Learned estimates of DFT results for possibly hypothetical materials (not first-principles results)

Q: What does ML-r²SCAN give for ordered PdGa0.25Al0.75 (space group R3, no. 146) (remark: without LO-TO splitting)?
A: The top zone-centre optical mode is 326 cm⁻¹.

Q: What does ML-r²SCAN give for BaMgO3Zn (space group Cmcm, no. 63) (remark: without LO-TO splitting)?
A: The top zone-centre optical mode is 607 cm⁻¹.

Task: estimate the ML-r2SCAN+rVV10 result for Cl12CsK3Pt2 (space group R-3, no. 148) (remark: without LO-TO splitting).
Answer: top zone-centre optical mode 336 cm⁻¹

Task: estimate the ML-r²SCAN result for Ag2LiS3SbSe (space group Pmn2_1, no. 31) (remark: without LO-TO splitting).
Answer: top zone-centre optical mode 388 cm⁻¹

Q: What does ML-r2SCAN+rVV10 give for ordered Hg0.4Cd0.6Se (space group I-4m2, no. 119) (remark: without LO-TO splitting)?
A: The top zone-centre optical mode is 194 cm⁻¹.

Q: What does ML-r²SCAN give for InPO3 (space group R3m) (remark: without LO-TO splitting)?
A: The top zone-centre optical mode is 1061 cm⁻¹.

Q: What does ML-r²SCAN give for Mo2OTi2VZn (space group F-43m, no. 216) (remark: without LO-TO splitting)?
A: The top zone-centre optical mode is 474 cm⁻¹.

Task: estimate the ML-r²SCAN result for O5TiY2 (space group Pnma, no. 62) (remark: without LO-TO splitting).
Answer: top zone-centre optical mode 841 cm⁻¹

Task: estimate the ML-r²SCAN result for C5Ta8 (space group C2/m, no. 12) (remark: without LO-TO splitting).
Answer: top zone-centre optical mode 712 cm⁻¹

Q: What does ML-r²SCAN give for MgNb6O16 (space group Cm) (remark: without LO-TO splitting)?
A: The top zone-centre optical mode is 931 cm⁻¹.

Q: What does ML-r²SCAN give for AcHgTl (space group P63/mmc) (remark: without LO-TO splitting)?
A: The top zone-centre optical mode is 115 cm⁻¹.

Task: estimate the ML-r2SCAN+U result for B2CuFeO6 (space group R-3, no. 148) (remark: without LO-TO splitting).
Answer: top zone-centre optical mode 1182 cm⁻¹

Q: What does ML-r2SCAN+rVV10 give for MnO4SSe10Sn6 (space group I4/mmm, no. 139) (remark: without LO-TO splitting)?
A: The top zone-centre optical mode is 635 cm⁻¹.

Task: estimate the ML-r2SCAN+rVV10 result for F8O2SrV2 (space group C2/c, no. 15) (remark: without LO-TO splitting).
Answer: top zone-centre optical mode 1081 cm⁻¹

Q: What does ML-r²SCAN give for CuMg14AlO16 (space group P4/mmm) (remark: without LO-TO splitting)?
A: The top zone-centre optical mode is 668 cm⁻¹.

Q: What does ML-r2SCAN+U give for Sr2Ni(BO3)2 (space group R-3m) (remark: without LO-TO splitting)?
A: The top zone-centre optical mode is 1268 cm⁻¹.

Q: What does ML-r2SCAN+U give for In3Mn3O12SbTi (space group P2_13, no. 198) (remark: without LO-TO splitting)?
A: The top zone-centre optical mode is 722 cm⁻¹.

Q: What does ML-HSEsol give for Re8S9Se4Te3 (space group Imm2, no. 44) (remark: without LO-TO splitting)?
A: The top zone-centre optical mode is 465 cm⁻¹.

Task: estimate the ML-r²SCAN result for Ba3O9Y4 (space group R32, no. 155) (remark: without LO-TO splitting).
Answer: top zone-centre optical mode 662 cm⁻¹

Q: What does ML-r²SCAN give for C24H28B2CaN16O2 (space group P-1, no. 2) (remark: without LO-TO splitting)?
A: The top zone-centre optical mode is 3432 cm⁻¹.

Task: estimate the ML-r2SCAN+U result for O11P2W2 (space group R-3m, no. 166) (remark: without LO-TO splitting).
Answer: top zone-centre optical mode 1264 cm⁻¹

Q: What does ML-r²SCAN give for Al4B16Li9Na3O36 (space group P2_1/m, no. 11) (remark: without LO-TO splitting)?
A: The top zone-centre optical mode is 1496 cm⁻¹.

Q: What does ML-r2SCAN+rVV10 give for CaMn2Te3 (space group Cc, no. 9) (remark: without LO-TO splitting)?
A: The top zone-centre optical mode is 215 cm⁻¹.

Q: What does ML-r2SCANh give for LaMoN3 (space group P2_1, no. 4) (remark: without LO-TO splitting)?
A: The top zone-centre optical mode is 978 cm⁻¹.

Q: What does ML-r²SCAN give for BiLi2TeY (space group R-3m, no. 166) (remark: without LO-TO splitting)?
A: The top zone-centre optical mode is 333 cm⁻¹.

Q: What does ML-r2SCAN+rVV10 give for LaTe2Tl (space group R-3m, no. 166) (remark: without LO-TO splitting)?
A: The top zone-centre optical mode is 132 cm⁻¹.

Q: What does ML-r²SCAN give for AsFMnSr (space group P4/nmm, no. 129) (remark: without LO-TO splitting)?
A: The top zone-centre optical mode is 290 cm⁻¹.

Q: What does ML-r2SCAN+U give for ZrFeSbO6 (space group I213) (remark: without LO-TO splitting)?
A: The top zone-centre optical mode is 756 cm⁻¹.

Task: estimate the ML-r²SCAN result for Sb4TeSe4S (space group P-1) (remark: without LO-TO splitting).
Answer: top zone-centre optical mode 278 cm⁻¹

Task: estimate the ML-r²SCAN result for AlN11O6Y6 (space group Pnma, no. 62) (remark: without LO-TO splitting).
Answer: top zone-centre optical mode 1883 cm⁻¹

Q: What does ML-r²SCAN give for Al5As2BiGa5Sb7 (space group P1, no. 1) (remark: without LO-TO splitting)?
A: The top zone-centre optical mode is 334 cm⁻¹.

Q: What does ML-r2SCAN+U give for AlCoCrO4 (space group P4_122, no. 91) (remark: without LO-TO splitting)?
A: The top zone-centre optical mode is 743 cm⁻¹.